These calculated values have been blurred a little, so none is exact

ZnSe, Al–vacancy defect pair (Al_Zn–Vac_Se); approximate DFT-HSE06 (remark: the host may rearrange around Al_Zn–v_Se(-1)); transition level (-1/+1) above Ev 2.33 eV
diamond cubic Si (Fd-3m), In on Si's site next to Se on Si's site; approximate DFT-HSE06; donor level (0/+1) above Ev 0.95 eV
ZnO, Na–vacancy defect pair (Na_Zn–Vac_O); approximate DFT-HSE06 (remark: a level of Na_Zn may be missing); E_bind (Fermi energy at the conduction band edge, positive = bound) 0.15 eV
In2O3 (Ia-3), La migration by the vacancy mechanism, bixbyite, on In's site, paired with a vacancy of In, charge -3; approximate DFT-r2SCAN; barrier to long-range migration in three dimensions 2.73 eV
4H-SiC (P63mc), Cl on C's site next to interstitial C; approximate DFT-HSE06 (remark: Cl_C–C_i(0) has rearranged away from the named sites; Cl_C–C_i(-1) has rearranged away from the named sites); acceptor ionization energy (-1/0) 2.65 eV
HfSiO4 (I41/amd), P on Si's site next to a vacancy of O; approximate DFT-HSE06; transition level (+1/+3) below Ec 4.11 eV
C (#227), Al–Ge defect pair (Al_C–Ge_C); approximate DFT-HSE06; donor ionization energy (0/+1) 2.42 eV
beta-Ga2O3, Li–Li defect pair (Li_Ga–Li_Ga); approximate DFT-HSE06; transition level (-3/-1) above Ev 1.63 eV